Within ML-r²SCAN, against HSE06's band edges, Mg_Bi in SBT (SrBi₂Ta₂O₉) [Cmc2₁] is found to have an ionisation energy of the defect's deepest level with respect to the closer band edge of 0.91 eV. Va_O in MgTlCsSiO₄ [P1̄] was studied in ML-r²SCAN, against HSE06's band edges, where its ionisation energy of the defect's deepest level with respect to the closer band edge equals 1.78 eV. Within ML-r²SCAN, against HSE06's band edges, Mg vacancy in Mg6ThO8 [Fm-3m] is found to have an ionisation energy of the defect's deepest level with respect to the closer band edge of 1.55 eV. Interstitial S in YTa2Bi2SNO7 [P21/c] was studied in ML-r²SCAN, against HSE06's band edges, where its ionisation energy of the defect's deepest level with respect to the closer band edge equals 0.93 eV. Hᵢ in PdSi₆₄ [P4̄3m] was studied in ML-r²SCAN, against HSE06's band edges, where its ionisation energy of the defect's deepest level with respect to the closer band edge equals 0.249 eV. Within ML-r²SCAN, against HSE06's band edges, Inᵢ in double perovskite calcium magnesium tungstate is found to have an ionisation energy of the defect's deepest level with respect to the closer band edge of 1.41 eV. Within ML-r²SCAN, against HSE06's band edges, Hᵢ in Al₂Cu₂TeSe₃ [C2] is found to have an ionisation energy of the defect's deepest level with respect to the closer band edge of 0.84 eV. Niᵢ in Zn₂HgMgSe₄ [I4̄2m] was studied in ML-r²SCAN+rVV10, against HSE06's band edges, where its ionisation energy of the defect's deepest level with respect to the closer band edge equals 0.64 eV. Li on Mg's site in MgCd2ZnSe4 [I-4] was studied in ML-r²SCAN+rVV10, against HSE06's band edges, where its ionisation energy of the defect's deepest level with respect to the closer band edge equals 0.400 eV. Liᵢ in CaTl₂Se₂ [P3̄m1] was studied in ML-r²SCAN+rVV10, against HSE06's band edges, where its ionisation energy of the defect's deepest level with respect to the closer band edge equals 0.163 eV. Hᵢ in Hg₂AgBTe₄ [Pmn2₁] was studied in ML-r²SCAN, against HSE06's band edges, where its ionisation energy of the defect's deepest level with respect to the closer band edge equals 0.276 eV. Within ML-r²SCAN+rVV10, against HSE06's band edges, Va_Zn in SnZnTe₃ [P4₂/mnm] is found to have an ionisation energy of the defect's deepest level with respect to the closer band edge of 0.299 eV. Ge_As in ZnMgSi₂As₄ [I4̄] was studied in ML-r²SCAN, against HSE06's band edges, where its ionisation energy of the defect's deepest level with respect to the closer band edge equals 0.71 eV. Within ML-r²SCAN, against HSE06's band edges, a vanadium interstitial in SnTi₃O₈ [P2] is found to have an ionisation energy of the defect's deepest level with respect to the closer band edge of 1.68 eV. Within ML-r²SCAN+rVV10, against HSE06's band edges, Hᵢ in Be₈Zn₂PoTe₉ [Cm] is found to have an ionisation energy of the defect's deepest level with respect to the closer band edge of 0.487 eV. Within ML-r²SCAN, against HSE06's band edges, Arᵢ in niobium oxynitride (NbON) [C2/m] is found to have an ionisation energy of the defect's deepest level with respect to the closer band edge of 0.83 eV. Al_O in orthorhombic bismuth tantalate was studied in ML-r²SCAN, against HSE06's band edges, where its ionisation energy of the defect's deepest level with respect to the closer band edge equals 1.51 eV. Within ML-r²SCAN, against HSE06's band edges, Naᵢ in cadmium selenide (CdSe) [F4̄3m] is found to have an ionisation energy of the defect's deepest level with respect to the closer band edge of 0.109 eV. Ga on Si's site in SiO2 [P3221] was studied in ML-r²SCAN, against HSE06's band edges, where its ionisation energy of the defect's deepest level with respect to the closer band edge equals 2.45 eV. Sr on Sc's site in ScVO4 [I41/amd] was studied in ML-r²SCAN, against HSE06's band edges, where its ionisation energy of the defect's deepest level with respect to the closer band edge equals 0.75 eV. As_Te in SrTeS₃ [Pc] was studied in ML-r²SCAN, against HSE06's band edges, where its ionisation energy of the defect's deepest level with respect to the closer band edge equals 0.82 eV. Within ML-r²SCAN, against HSE06's band edges, Hᵢ in Sn₃Zn₃Cu₆Se₄S₈ [Cm] is found to have an ionisation energy of the defect's deepest level with respect to the closer band edge of 0.189 eV. Within ML-r²SCAN+rVV10, against HSE06's band edges, Hᵢ in BTe [C2/m] is found to have an ionisation energy of the defect's deepest level with respect to the closer band edge of 0.69 eV. Ti_Si in NiSi₆₄ [R3̄m] was studied in ML-r²SCAN, against HSE06's band edges, where its ionisation energy of the defect's deepest level with respect to the closer band edge equals 0.233 eV. Within ML-r²SCAN, against HSE06's band edges, Rh_V in barium pyrovanadate (Ba₂V₂O₇) [P1̄] is found to have an ionisation energy of the defect's deepest level with respect to the closer band edge of 2.09 eV. Interstitial H in CaTa4O11 [P6322] was studied in ML-r²SCAN, against HSE06's band edges, where its ionisation energy of the defect's deepest level with respect to the closer band edge equals 0.75 eV. Zrᵢ in NiGeO₃ [Cmcm] was studied in ML-r²SCAN, against HSE06's band edges, where its ionisation energy of the defect's deepest level with respect to the closer band edge equals 1.40 eV. Interstitial O in GaAl6Sb7 [P63] was studied in ML-r²SCAN+rVV10, against HSE06's band edges, where its ionisation energy of the defect's deepest level with respect to the closer band edge equals 0.349 eV. Within ML-r²SCAN, against HSE06's band edges, Os_Cu in ZnCu₂GeTeS₃ [Cm] is found to have an ionisation energy of the defect's deepest level with respect to the closer band edge of 0.424 eV. Seᵢ in BTO (BaTiO₃) [R3m] was studied in ML-r²SCAN, against HSE06's band edges, where its ionisation energy of the defect's deepest level with respect to the closer band edge equals 1.61 eV. Within ML-r²SCAN, against HSE06's band edges, Ti_Sn in SnZrO₄ [Cmmm] is found to have an ionisation energy of the defect's deepest level with respect to the closer band edge of 0.65 eV. Hᵢ in Hg₃Cd₃Zn₄Te₁₀ [P1̄] was studied in ML-r²SCAN, against HSE06's band edges, where its ionisation energy of the defect's deepest level with respect to the closer band edge equals 0.326 eV.